Estimated by a model fitted to DFT

Compound, Space group, Case, Method, Binding energy (positive if they attract) (Li_Ga(0) + vanadium_i(+3) → Li_Ga–vanadium_i(+3)) [eV]
β-Ga2O3, C2/m, "Li on Ga's site next to interstitial vanadium (V, which isn't a vacancy)", ML-predicted HSE06, 2.1